Estimated by a model fitted to DFT

According to surrogate HSE06, Sn in place of one Al atom paired with interstitial Na in wurtzite AlN [P63mc] (remark: shallow levels aren't counted) has an energy of the 0/-1 transition above the valence band top of 5.42 eV.
At the surrogate HSE06 level, zinc on the oxygen site paired with a Mn_i interstitial in B4 ZnO shows a pair binding energy for a Fermi level at the conduction band's bottom of 1.17 eV.
According to ML-predicted r2SCAN, diffusing Br interstitials in charge state -1 in germanium has an activation energy for migration of 1.19 eV.
According to ML-predicted HSE06, Si on F's site next to a vacancy of F in fluorite CaF2 has a binding energy (positive if they attract) (Si_F(-2) + v_F(+1) → Si_F–v_F(-1)) of 2.36 eV.
At the ML-predicted HSE06 level, Lu at a site normally held by Mg with one Ti atom in place of a host Mg atom as its nearest neighbour in rock-salt MgO shows a binding energy of the pair in charge state +2 of -0.37 eV.
According to ML-predicted HSE06, an I atom occupying an O site beside F replacing an O atom in rutile GeO2 has a complex binding energy for total charge +2 of -0.01 eV.
At the surrogate HSE06 level, the Be_Hf-Cr_i pair in HfZrO4 [Pc] (an ordered alloy) (remark: shallow levels aren't counted) shows a +1/0 thermodynamic level (from VBM) of 2.84 eV.
At the surrogate HSE06 level, gallium on the indium site paired with interstitial cobalt in zinc-blende InP [F-43m] (remark: shallow levels aren't counted) shows a +2/+1 thermodynamic level (from VBM) of 0.3 eV.
At the surrogate HSE06 level, a nearest-neighbor pair of a vacancy on the Ga site and substitutional Se on the As sublattice in zinc-blende GaAs shows a binding energy with pair and constituents neutral of 2.01 eV.
At the estimated HSE06 level, vanadium in an interstitial position neighboring a bismuth dopant on a silicon site in 3C-SiC shows a pairing energy for $\mathrm{Bi_{Si}}^{+}$ + $\mathrm{vanadium_{i}}^{0}$ -> ($\mathrm{Bi_{Si}}$–$\mathrm{vanadium_{i}}$)$^{+}$ (energy cost of separating the pair) of 0.29 eV.
According to ML-predicted HSE06, the nearest-neighbour configuration of substitutional Ba on the Al site and C on the Al sublattice in rhombohedral LaAlO3 (remark: shallow levels aren't counted) has a thermodynamic charge transition level (+2/+1) from the valence band of 1.05 eV.
At the surrogate HSE06 level, Hf substituting for Zr in the first coordination shell of Ni at an interstitial site in monoclinic ZrO2 [P21/c] (remark: shallow levels aren't counted) shows a thermodynamic charge transition level (-1/-2) from the valence band of 5.09 eV.
At the ML-predicted HSE06 level, La on Ga's site next to Si on Ga's site in InGaZnO4 [P2/m] (an ordered alloy) (remark: shallow levels aren't counted) shows a +2/+1 charge-state transition energy above the VBM of 0.12 eV.
At the ML-predicted HSE06 level, a Sc atom occupying an Al site paired with W in place of one Al atom in zinc-blende AlAs (remark: shallow levels aren't counted) shows a ε(+3/+2) measured down from the conduction band edge of 1.82 eV.
According to estimated HSE06, Be at a site normally held by Ge directly beside H at an interstitial site in zinc-blende SiGe [F-43m] (an ordered alloy) has a binding energy of the neutral pair of 2.08 eV.
At the surrogate r2SCAN level, interstitial B, q = 0 in zinc-blende GaP shows a migration enthalpy of 0.91 eV.
According to ML-estimated r2SCAN, interstitial C atoms in charge state +4 in zircon, ZrSiO4 has a migration barrier of 1.92 eV.
At the ML-predicted HSE06 level, a carbon interstitial paired with a potassium interstitial in rutile SnO2 [P42/mnm] shows a binding energy (positive if they attract) (C_i(+2) + K_i(+1) → C_i–K_i(+3)) of -0.34 eV.
At the ML-HSE06 level, substitutional Al on the Si site paired with substitutional Au on the Si site at nearest-neighbour distance in diamond cubic Si [Fd-3m] shows an energy released by the reaction Al_Si(-1) + Au_Si(+1) → Al_Si–Au_Si(0) of 1.14 eV.
At the surrogate HSE06 level, substitutional La on the Sn site and the B-on-Sn substitution side by side in α-SnO [P4/nmm] (remark: shallow levels aren't counted) shows a +2/0 level below the conduction band minimum of 0.46 eV.
At the estimated HSE06 level, the first-neighbour pair formed by Si at a site normally held by Hf and a single B atom replacing Hf in polar orthorhombic HfO2 shows a binding energy at E_F = the host's own trapped hole's level of 0.88 eV.
At the ML-estimated HSE06 level, the Cu_Si-H_i pair in orthorhombic Si2N2O (remark: shallow levels aren't counted) shows a location of ε(-2/-4) above the valence band edge of 6.31 eV.
According to ML-predicted HSE06, aluminum replacing a gallium atom paired with hafnium at a gallium site in wurtzite GaN has a binding energy (positive if they attract) (Fermi level at mid-gap) of 0.02 eV.
At the ML-estimated HSE06 level, one Li atom in place of a host Be atom adjacent to interstitial K in bromellite (BeO) (remark: shallow levels aren't counted) shows a transition level above valence band (+1/0) of 0.38 eV.
At the surrogate HSE06 level, the La_Al-Na_Al complex in alpha-Al2O3 [R-3c] shows a fixed-charge binding energy for La_Al(+1) + Na_Al(0) → La_Al–Na_Al(+1) of 1.2 eV.
According to ML-estimated HSE06, C on O's site next to interstitial O in bixbyite In2O3 (remark: shallow levels aren't counted) has a ε(+5/+4) above the valence band maximum of 0.57 eV.
At the ML-predicted r2SCAN meta-GGA level, vanadium migration by the interstitial mechanism in CdTe [F-43m] (zinc-blende, charge 0) shows a migration barrier of 0.73 eV.
According to surrogate HSE06, mobile interstitial Ta carrying total charge 0 in bulk 2H-MoS2 has a kinetic barrier to long-range diffusion of 1.55 eV.
At the ML-predicted HSE06 level, the first-neighbour pair formed by one Hf atom in place of a host Cu atom and a vacant O site in cuprite Cu2O (remark: shallow levels aren't counted) shows a transition level above valence band (0/-1) of 1.89 eV.
According to ML-r2SCAN, Fe(i) carrying total charge +2 in TiO2 (rutile) has a hopping barrier for long-range diffusion of 1.39 eV.
According to ML-predicted HSE06, one Cr atom in an interstitial position in the first coordination shell of substitutional Si on the La site in hexagonal La2O3 [P-3m1] has a pair binding energy (Si_La(-1) + Cr_i(0) → Si_La–Cr_i(-1)) of 1.48 eV.
At the ML-HSE06 level, N on O's site next to interstitial Cr in bixbyite Sc2O3 shows a binding energy for N_O(0) + Cr_i(+2) → N_O–Cr_i(+2) of 1.54 eV.